Estimated by a model fitted to DFT

At the ML-r2SCAN+rVV10 level, I41md TaAs(101) on Fm-3m CsF(110) (remark: this method failed a lab check: work of separation) shows a work of interfacial separation of 0.3 J/m^2.
At the ML-r2SCAN+rVV10 level, Cu(110) grown on Ac(100) shows a work of interfacial separation of 2.7 J/m^2.
At the ML-r2SCAN+rVV10 level, NaF(110) covered by Os(0001) (remark: this method failed a lab check: a work of adhesion's change between two substrates) shows a work of separation (WoS) of 0.6 J/m^2.
At the ML-r2SCAN+rVV10 level, P-3m1 PtTe2(0001) on C2/m Ni3Sn4(001) shows a work of interfacial separation of 1 J/m^2.
According to ML-r2SCAN+rVV10, Au(110) grown on V₃S(101) has a work of interfacial separation of 2.9 J/m^2.
At the ML-r2SCAN+rVV10 level, Pm-3m HfIr3(111) on P63/mmc Hf3Al3C5(0001) shows a work of interfacial separation of 4.4 J/m^2.
According to ML-r2SCAN+rVV10, Pm-3m SmRh(100) on I41md NbAs(101) has a work of interfacial separation of 3.7 J/m^2.
At the ML-r2SCAN+rVV10 level, MgCu₂(111) grown on hexagonal Co(0001) shows a work of interfacial separation of 3.5 J/m^2.